Estimated by a model fitted to DFT

- α-Al2O3, Be replacing an Al atom next to a Li atom occupying an Al site: ML-predicted HSE06 (remark: shallow levels aren't counted) 0/-1 level below the conduction band minimum 6.8 eV
- monoclinic HfO2 in P21/c, Br on the O site paired with Sc in place of one Hf atom: ML-predicted HSE06 binding energy when E_F lies at mid-gap 0.72 eV
- tetragonal SrTiO3, Zr on Ti's site next to a vacancy of Sr: ML-predicted HSE06 binding energy (positive if they attract) (Zr_Ti(0) + v_Sr(0) + h⁺ → Zr_Ti–v_Sr(+1)) 0.19 eV
- 4H-SiC, Ca_Si-V_Si pair carrying total charge -2: ML-estimated HSE06 kinetic barrier to long-range diffusion 3.9 eV
- c-Si, interstitial F next to interstitial Mn: ML-HSE06 fixed-charge binding energy (q = +1) 1.26 eV
- diamond, 1NN complex of the Ga_C substitutional defect with one As atom in place of a host C atom: estimated HSE06 binding energy of the pair in charge state 0 -0.26 eV
- hexagonal BN, W_B-V_B complex: ML-HSE06 neutral binding energy 5.97 eV
- bulk 2H-WS2, nearest-neighbour configuration of Nb on the W sublattice and Al on the W sublattice: estimated HSE06 binding energy of the complex formed via Al_W(-1) + Nb_W(-1) → Al_W–Nb_W(-2) -0.58 eV
- wurtzite GaN, Al on Ga's site next to Sr on Ga's site: surrogate HSE06 binding energy when E_F lies at mid-gap 0.08 eV
- zinc-blende InP, complex of Se replacing a P atom and a Cu atom at an interstitial site: surrogate HSE06 pair binding energy for a Fermi level at the valence band's top -0.37 eV
- ZnSe, diffusing Zr interstitials [+2], zinc-blende: ML-estimated r2SCAN kinetic barrier to long-range diffusion 1.34 eV
- diamond-cubic Ge in Fd-3m, complex of a C_i interstitial and interstitial H: ML-HSE06 neutral binding energy 2.31 eV